Task: estimate the ML-r²SCAN+rVV10 result for palladium(111)/Al-terminated aluminum diboride (0001) (remark: this method failed a lab check).
Answer: work of interfacial separation per unit area 4.32 J/m²

Task: estimate the ML-r²SCAN+rVV10 result for Ir(111) on Ta2Si(101) (CuAl2 structure) (remark: this method failed a lab check).
Answer: work of interfacial separation per unit area 5.41 J/m²

Task: estimate the ML-HSE06 with spin–orbit coupling result for a ZnxMg1−xS (x = 0.1875)/Si1−xGex (x = 0.5625) heterostructure on a (001) In0.1875Al0.8125P substrate (remark: this method failed a lab check).
Answer: CBO (Si0.4375Ge0.5625 relative to Zn0.1875Mg0.8125S) -0.37 eV

Task: estimate the ML-r²SCAN result for the interface between Ni2In and germanium(110).
Answer: specific interface energy γi 0.04 J/m²

Task: estimate the ML model of a dielectric-dependent hybrid with spin–orbit coupling result for β-Al0.75In0.5Ga0.75O3/β-Al1.5In0.5O3 on β-Al0.25Ga1.75O3(010) (remark: this method failed a lab check).
Answer: VBO (β-Al0.75In0.5Ga0.75O3 relative to β-Al1.5In0.5O3) 0.29 eV

Task: estimate the ML-r²SCAN result for a stack with a mixed oxide of promethium (50%) and zirconium (50%) between amorphous SiO2 and amorphous HfO2 at a coverage of 10.9×10¹⁴ cations/cm² (remark: a learned potential made the glass; this method failed a lab check; the HfO2 is largely crystalline).
Answer: ΔVth -0.329 V

Task: estimate the ML-r²SCANh result for Hg2Zn2SSe3 [No. 5].
Answer: low-frequency dielectric constant 14.6

Q: What does ML-r²SCAN give for SrCoZnGe2 [I-4m2]?
A: The estimated VBM–CBM gap is 0.00 eV.